Estimates for ideal, clean interfaces

Within surrogate r²SCAN+rVV10, Pnnm PtGe2(110) on Cmc21 Cs2Se3(110) (remark: this method failed a lab check: work of separation) is found to have a work of separation of 0.69 J/m².

Within surrogate r²SCAN+rVV10, the TaB(111)/bcc W(100) interface is found to have a work of separation of 5.79 J/m².

the CoGa(111)/CdCl2(0001) interface was studied in surrogate r²SCAN+rVV10 (remark: this method failed a lab check: work of separation), where its work of separation equals 0.88 J/m².

the Sm2O2S(0001)/Rb2O(110) interface was studied in surrogate r²SCAN+rVV10, where its work of separation equals 0.64 J/m².

the RhSi(100)/InGaSb2(001) [zincblende (100)] interface was studied in surrogate r²SCAN+rVV10 (remark: this method failed a lab check: work of separation), where its work of separation equals 1.68 J/m².

Within surrogate r²SCAN+rVV10, the RuO2(100)/Ir(111) interface is found to have a work of separation of 2.32 J/m².

Within surrogate r²SCAN+rVV10, the Ag2SiO3(010)/SrTiO3(110) interface is found to have a work of separation of 1.04 J/m².

the Nb2B3(010)/PdSb2(110) interface was studied in surrogate r²SCAN+rVV10, where its work of separation equals 3.28 J/m².

Within surrogate r²SCAN+rVV10, the V3Sn(100)/In2O3(110) interface (remark: this method failed a lab check: work of separation) is found to have a work of separation of 3.29 J/m².

Within surrogate r²SCAN+rVV10, TiN(001) in contact with Ni2Si(100) (Co2Si type) (remark: this method has passed no lab check, and failed one on pairs that react) is found to have a work of separation of 2.08 J/m².

the In2Se3(10-10)/SnS2(0001) interface was studied in surrogate r²SCAN+rVV10, where its work of separation equals 0.18 J/m².

Within surrogate r²SCAN+rVV10, the Cd(10-10)/CuAu3(100) interface is found to have a work of separation of 2.22 J/m².